Machine-learning estimates:

ML-hybrid DFT (HSE06) run on Ca3P2O2S6 (C2/m) finished: formation energy from the elements = -1.68 eV/atom
ML-DD-RSH-CAM run on BeZnGe2As4 (I-4), O on As's site (remark: further charges may be stable) finished: acceptor ionization energy (0/−1) = 0.42 eV